Neural-network predictions for materials that may not exist (not simulated directly):

ML-r2SCAN gives rhombohedral YPd2Al in R-3 a crystallographic density D_x of 7.32 g/cc.